Within ML-HSE06 hybrid DFT, La1 N3 Ru1 in Cmcm is found to have an estimated energy gap of 0.0 eV.

Bi1 Ca2 Li1 O12 Ti4 in P42mc was studied in ML-HSE06 hybrid DFT, where its estimated energy gap equals 3.5 eV.

Within ML-HSE06 hybrid DFT, CaGa2(SeO3)4 in P-1 is found to have an estimated energy gap of 5.8 eV.

Bi2 La3 Te3 in P63/mcm was studied in ML-HSE06 hybrid DFT, where its estimated energy gap equals 0.0 eV.

Ba7 N16 Sb1 Ta1 in Fm-3m was studied in ML-HSE06 hybrid DFT, where its estimated energy gap equals 1.7 eV.

Ra6Ca9Si5O5 in C2/m was studied in ML-HSE06 hybrid DFT, where its estimated energy gap equals 0.5 eV.

Ge12 H6 N4 O2 S2 in P21/c was studied in ML-HSE06 hybrid DFT, where its estimated energy gap equals 1.9 eV.

Cl1 H11 La9 Li1 N6 in C2/m was studied in ML-HSE06 hybrid DFT, where its estimated energy gap equals 1.6 eV.

YScSb2 in R-3m was studied in ML-HSE06 hybrid DFT, where its estimated energy gap equals 0.0 eV.

Hf4 N7 Ta1 in C2/m was studied in ML-HSE06 hybrid DFT, where its estimated energy gap equals 1.0 eV.

Within ML-HSE06 hybrid DFT, Ca3 Hg1 O4 in Pm-3m is found to have an estimated energy gap of 0.8 eV.

Within ML-G0W0 with spin-orbit coupling, Be3 Ga2 Te6 in C2 is found to have an estimated energy gap of 1.9 eV.

Within ML-HSE06 with spin-orbit coupling, As1 Sc2 Se5 Te3 in P1 is found to have an estimated energy gap of 0.2 eV.

Within ML-HSE06 hybrid DFT, Sr8SbAsI5Cl5 in P31m is found to have an estimated energy gap of 2.3 eV.

Ca2 O5 Rh2 in Ima2 was studied in ML-HSE06 hybrid DFT, where its estimated energy gap equals 1.1 eV.

Within ML-HSE06 hybrid DFT, C2 F6 Fe1 Mg1 in R-3 is found to have an estimated energy gap of 4.5 eV.

Pb1 S3 Si1 in C2/m was studied in ML-HSE06 hybrid DFT, where its estimated energy gap equals 2.5 eV.

Within ML-HSEsol, Mg15GaGe16CSb31 in P1 is found to have an estimated energy gap of 0.8 eV.

sodium orthotantalate in P2/c was studied in ML-HSE06 hybrid DFT, where its estimated energy gap equals 6.2 eV.

Rb1 S2 Tb1 in Cm was studied in ML-HSE06 hybrid DFT (remark: 4f levels left out), where its estimated energy gap equals 3.2 eV.

Ba2Nd4FeTeO12 in P1 was studied in ML-HSE06 hybrid DFT (remark: 4f levels left out), where its estimated energy gap equals 2.9 eV.

CuAgSiTe4 in C2 was studied in ML-HSE06 hybrid DFT, where its estimated energy gap equals 0.1 eV.

Within ML-HSE06 hybrid DFT, CaBi3As2O9 in P-1 is found to have an estimated energy gap of 2.1 eV.

Within ML-HSE06 hybrid DFT, Ca4 F20 Ga1 Ni3 in P21/m is found to have an estimated energy gap of 2.3 eV.

Co1 Cu1 O12 V4 in P1 was studied in ML-HSE06 hybrid DFT, where its estimated energy gap equals 2.6 eV.

Within ML-HSE06 hybrid DFT, Sc7HfO4N4 in R-3m is found to have an estimated energy gap of 0.0 eV.

Within ML-HSE06 hybrid DFT, Cs2 Hg1 Sn1 Te4 in P21/c is found to have an estimated energy gap of 1.6 eV.

Within ML-DD-r2SCANH with spin-orbit coupling, Al10 Bi10 Co4 Fe6 O45 in Pbam is found to have an estimated energy gap of 3.2 eV.

Cs1 Na2 P11 in P21 was studied in ML-HSE06 hybrid DFT, where its estimated energy gap equals 2.5 eV.

Within an ML model of an optimally tuned hybrid with spin-orbit coupling, Ge1 Na2 O4 Zn1 in Pc is found to have an estimated energy gap of 6.2 eV.

Within ML-HSE06 hybrid DFT, Fe3 H4 Mn3 Nb2 O16 in P1 is found to have an estimated energy gap of 2.3 eV.

H3 K2 P11 in P21/c was studied in ML-HSE06 hybrid DFT, where its estimated energy gap equals 2.8 eV.